H41C20Br6N11 (space group C2/m) was studied in ML-r²SCAN, where its clamped-ion permittivity ε∞ computed with the r2SCAN functional equals 2.84.
Within ML-HSE06, on the structure from r2SCANh, Mg2SiO4 (magnesium orthosilicate) (space group I-4, tetragonal) is found to have a high-frequency dielectric constant (HSE06) of 2.44.
EuSiPbS4 (space group P21/m, monoclinic) was studied in ML-r²SCAN, where its high-frequency dielectric constant ε∞ equals 6.40.
Within ML-HSE06, Co3Tc3As2O12 (space group Cc, monoclinic) is found to have a high-frequency dielectric constant ε∞ of 5.79.
Within ML-r²SCAN, Na2YNpSe4 (space group P2/m, monoclinic) is found to have a high-frequency dielectric constant ε∞ of 6.04.
Rb2Ti6O13 (rubidium hexatitanate) (space group C2/m, monoclinic) was studied in ML-r²SCAN, where its high-frequency dielectric constant ε∞ equals 4.78.
TiMnGaCu2O6 (space group Pmm2, orthorhombic) was studied in ML-r2SCAN+U and PBEsol+U, where its high-frequency dielectric constant ε∞ equals 7.15.
Sc2WO6 (space group Pca21, orthorhombic) was studied in ML-r²SCAN, where its high-frequency dielectric constant ε∞ equals 4.88.